Machine-learning estimates, not calculations

| Crystal | System | Method | Remark | Result |
|---|---|---|---|---|
| polar orthorhombic HfO2 | B_Hf-Sr_Hf complex | surrogate HSE06 | shallow levels aren't counted | 0/-1 charge-state transition energy above the VBM 1 eV |
| zinc-blende SiC | In-on-C substitution directly beside an empty Si lattice site | surrogate HSE06 | - | binding energy when E_F lies at mid-gap 4.78 eV |
| α-Al2O3 | 1NN complex of Ca at a site normally held by Al with Hf at a site normally held by Al | ML-HSE06 | - | Fermi-level-dependent binding energy at mid-gap 0.72 eV |
| silicon | Fe_i-K_i complex | ML-predicted HSE06 | - | binding energy (attraction positive) for Fe_i(+1) + K_i(+1) → Fe_i–K_i(+2) -0.2 eV |